Surrogate-model predictions

surrogate HSE06 gives the Cl_S-W_Mo complex in 2H-MoS2 (P63/mmc) a binding energy at E_F = mid-gap of -0.01 eV.
ML-estimated HSE06 predicts that migration of interstitial Cr in CaF2 (Fm-3m) (fluorite-type, charge 0) has a rate-limiting migration barrier of 1.14 eV.
ML-predicted HSE06 predicts that B on the Hf sublattice and Al substituting for Hf side by side in polar orthorhombic HfO2 (remark: shallow levels aren't counted) has a ε(-2/-4) − E_V of 5.56 eV.
ML-estimated HSE06 predicts that a complex of a W atom occupying an In site and a Cr interstitial in crystalline InGaZnO4, with Ga and Zn ordered in rows (remark: shallow levels aren't counted) has a thermodynamic +5/+3 level above the valence band of 1.31 eV.
ML-estimated HSE06 predicts that a single Zr atom replacing Ga paired with a single H interstitial at nearest-neighbour distance in zinc-blende GaAs (F-43m) has a fixed-charge binding energy (q = +2) of -0.18 eV.
ML-HSE06 predicts that C migration by the vacancy mechanism in ZrO2 (P21/c) (monoclinic, on O's site, paired with a vacancy of O, charge +2) has an activation energy for migration of 2.19 eV.
ML-predicted HSE06 gives C substituting for O paired with As at a site normally held by O at nearest-neighbour distance in α-quartz SiO2 a binding energy (positive if they attract) (Fermi level at mid-gap) of 2.96 eV.
ML-estimated HSE06 gives substitutional hafnium on the gallium sublattice paired with interstitial beryllium in wurtzite GaN (P63mc) a complex binding energy for total charge +3 of -0.89 eV.